ordered Y3As0.25P1.75 (P-31m, no. 162)
functional: ML-r²SCAN+rVV10
interband ε2 (3 eV): 8.7